Surrogate-model predictions

Formula & Functional & Remark & Work of separation per unit area [J m⁻²] \\
\hline
tetragonal diplatinum silicide (100)/rhombohedral sodium nitrate (112̄0) & estimated r2SCAN+rVV10 & this method failed a lab check: work of separation & 0.5 \\
monoclinic Co₂Al₉(001)/tetragonal bismuth oxyselenide (101) & estimated r2SCAN+rVV10 & this method failed a lab check: work of separation & 1.47 \\
I4/mmm Gd2BiO2(001) on I4/mcm SrS2(100) & estimated r2SCAN+rVV10 & this method failed a lab check: work of separation & 2.95 \\
cubic dysprosium dihydride (111)/orthorhombic potassium trisulfide (110) & estimated r2SCAN+rVV10 & this method failed a lab check: work of separation & 0.95 \\
P63/mmc Zn(0001) on I4/mmm TiAl3(001) & estimated r2SCAN+rVV10 & - & 2.55 \\
cubic titanium carbide (100)/orthorhombic BaPd(111) & estimated r2SCAN+rVV10 & - & 1.53 \\
tetragonal Ti₅Te₄(100)/cubic rubidium hexachlorotellurate (110) & estimated r2SCAN+rVV10 & this method failed a lab check: work of separation & 0.59 \\
monoclinic tantalum diarsenide (201̄)/cubic zirconium carbide (100) & estimated r2SCAN+rVV10 & - & 1.48 \\